## non-crystalline 39.5Y2O3-33.3Sc2O3-24.6SiO2-2.6Ta2O5 (mol%)
ML-r²SCAN results
remark: a learned potential made the glass
formation energy: -3.47 eV/atom